Mg substituting for Al in cubic ordered Ga0.25Al0.75N (space group P-43m) was studied in ML-r²SCAN with HSE06 band edges (remark: further charges may be stable), where its transition level above valence band (0/-1) equals 1.0 eV. Within ML-DFT-HSE06, a vacancy on the O sublattice in hexagonal Nb2O9Sr4 (space group P63/m) (remark: further charges may be stable) is found to have a transition level above valence band (0/-1) of 4.8 eV. Mn substituting for Cs in orthorhombic As2Cs8Se (space group Immm) was studied in ML-DD-RSH-CAM (remark: further charges may be stable), where its transition level above valence band (0/-1) equals 1.8 eV. Within ML-DFT-HSE06, N substituting for O in monoclinic strontium gallate (space group P21/c) (remark: further charges may be stable) is found to have a transition level above valence band (0/-1) of 3.0 eV. Sb on Se's site in As2Se3 (space group P-1) was studied in ML-DFT-HSE06 (remark: further charges may be stable), where its transition level above valence band (0/-1) equals 1.0 eV. Hf substituting for Y in monoclinic YAM (space group P21/c) was studied in ML-r²SCAN with HSE06 band edges (remark: further charges may be stable), where its transition level above valence band (0/-1) equals 5.6 eV. Mg substituting for Sc in monoclinic N3ScW (space group C2/c) was studied in ML-r²SCAN with HSE06 band edges (remark: further charges may be stable), where its transition level above valence band (0/-1) equals 0.3 eV. Cl on O's site in ZnInAlO4 (space group Cmcm) was studied in ML-DFT-HSE06 (remark: further charges may be stable), where its transition level above valence band (0/-1) equals 3.7 eV. Within ML-DFT-HSE06, O substituting for F in orthorhombic barium magnesium fluoride (space group Cmc21) (remark: further charges may be stable) is found to have a transition level above valence band (0/-1) of 4.4 eV. Within ML-r²SCAN with HSE06 band edges, a Sn antisite on the O site in monoclinic Hf3O8Sn (space group C2/c) (remark: further charges may be stable) is found to have a transition level above valence band (0/-1) of 4.0 eV. Within ML-DFT-HSE06, Fe substituting for Hf in rhombohedral AlHf2PdPtSb (space group R3m) (remark: further charges may be stable) is found to have a transition level above valence band (0/-1) of 0.1 eV. Within ML-r²SCAN with HSE06 band edges, S on Zn's site in ZnCaS2 (space group Pna21) (remark: further charges may be stable) is found to have a transition level above valence band (0/-1) of 1.9 eV. Se on K's site in K2Be3Se4 (space group P2/c) was studied in ML-r²SCAN+rVV10 with HSE06 band edges (remark: further charges may be stable), where its transition level above valence band (0/-1) equals 1.2 eV. Sr substituting for Cs in monoclinic Cs2HPO4·2H2O (space group P21/c) was studied in ML-DD-RSH-CAM (remark: further charges may be stable), where its transition level above valence band (0/-1) equals 8.6 eV. Interstitial Cu in Bi4Ti3O12 (space group Pc) was studied in ML-DFT-HSE06 (remark: further charges may be stable), where its transition level above valence band (0/-1) equals 3.3 eV. Within ML-DD-RSH-CAM, Bi substituting for Se in tetragonal AlCuMg2Se4 (space group I-42m) (remark: further charges may be stable) is found to have a transition level above valence band (0/-1) of 2.4 eV. Within ML-r²SCAN with HSE06 band edges, Mn substituting for Sc in monoclinic BiO6ScSr2 (space group P21/c) (remark: further charges may be stable) is found to have a transition level above valence band (0/-1) of 2.8 eV. In substituting for Hf in hexagonal Hf2N2S (space group P63/mmc) was studied in ML-DFT-HSE06 (remark: further charges may be stable), where its transition level above valence band (0/-1) equals 0.0 eV. Pb substituting for Bi in rhombohedral Bi2Se2Te (space group R-3m) was studied in ML-r²SCAN+rVV10 with HSE06 band edges (remark: further charges may be stable), where its transition level above valence band (0/-1) equals 0.0 eV. Within ML-DFT-HSE06, Al substituting for Si in monoclinic calcium magnesium metasilicate (space group C2/c) (remark: further charges may be stable) is found to have a transition level above valence band (0/-1) of 1.4 eV. A vacancy on the Y sublattice in monoclinic Rb3S6ScY2 (space group C2/m) was studied in ML-r²SCAN with HSE06 band edges (remark: further charges may be stable), where its transition level above valence band (0/-1) equals 1.0 eV. Mg substituting for Ga in tetragonal ordered Ga0.5Al0.5Sb (space group I-42d) was studied in ML-DD-RSH-CAM (remark: further charges may be stable), where its transition level above valence band (0/-1) equals 0.0 eV. Within ML-DFT-HSE06, Fe substituting for Sn in tetragonal Ba3Sn2 (space group P43212) (remark: further charges may be stable) is found to have a transition level above valence band (0/-1) of 0.5 eV. A P antisite on the S site in tetragonal CuIn2PS2 (space group I-4m2) was studied in ML-DD-RSH-CAM (remark: further charges may be stable), where its transition level above valence band (0/-1) equals 1.0 eV.